Rough figures, taken from calculations and perturbed at random

1. InGaZnO4 [No. 10], Li_Zn–Mg_Zn, ordered alloy: approximate HSE pairing energy (Fermi energy at the conduction band edge, energy released on pairing) -0.05 eV